Machine-learning estimates, not calculations

Be on Si's site next to Ge on C's site in 4H-SiC [P63mc] was studied in estimated hybrid DFT (HSE06), where its pair binding energy for Be_Si^{0} + Ge_C^{0} ⇌ (Be_Si–Ge_C)^{0} (> 0 is attractive) equals 2.21 eV.

A complex of boron incorporated on the hafnium sublattice and scandium incorporated on the hafnium sublattice in monoclinic hafnia was studied in ML-hybrid DFT (HSE06) (remark: shallow levels aren't counted), where its charge-state transition level (−2/0) referenced to the VBM equals 1.33 eV.

A complex of sulfur incorporated on the oxygen sublattice and an oxygen vacancy in corundum (aluminum oxide) was studied in surrogate hybrid DFT (HSE06), where its pair binding energy for S_O^{0} + V_O^{+2} ⇌ (S_O–V_O)^{+2} (> 0 is attractive) equals 1.06 eV.

Within surrogate hybrid DFT (HSE06), a complex of rhenium incorporated on the aluminum sublattice and yttrium incorporated on the aluminum sublattice in 2H-aluminum nitride is found to have a pair binding energy for EF at the CBM (> 0 is attractive) of 0.34 eV.